Surrogate-model predictions

## monoclinic HfO2 [#14], P-for-O substitution neighboring a N-for-O substitution
ML-estimated HSE results
remark: shallow levels aren't counted
transition level above valence band (+8/+6): 0.44 eV